ML estimates for materials that may not exist (not calculations):

MgCrF7 (Imma) by ML-r2SCAN+U => hole effective mass 11 m0
Ta5AgPd9Rh (P21/m, No. 11) by ML-r2SCAN, quasi-harmonic to first order => r2SCAN-calculated average linear thermal expansivity at T = 300 K 10 ppm/°C